Neural-network predictions for materials that may not exist

Compound & Theory & Remark & n-type Schottky barrier [eV] \\
\hline
ScNi on InGaP2(110) & ML-r2SCAN with HSE06 band edges & this method failed a lab check & 0.65 \\
YB12/AlGaN2(10-10) interface & ML-r2SCAN with HSE06 band edges & this method failed a lab check & 1.59 \\
ScAu on InP(110) & ML-r2SCAN with HSE06 band edges & this method failed a lab check & 0.16 \\
Zr3Au/β-Ga2O3(-201) interface & ML-r2SCAN with HSE06 band edges & this method failed a lab check & -0.29 \\
Hf2Ni/GaN(0001) interface & ML-r2SCAN with HSE06 band edges & this method failed a lab check & 0.67 \\
Cr3Ga/ZnS(110) interface & ML-r2SCAN with HSE06 band edges & this method failed a lab check & 1.34 \\
LaPb3/SiGe(001) interface & ML-r2SCAN with HSE06 band edges & this method failed a lab check & 0.39 \\
Pt3In/c-BN(001) interface & ML-r2SCAN with HSE06 band edges & this method failed a lab check & 3.62 \\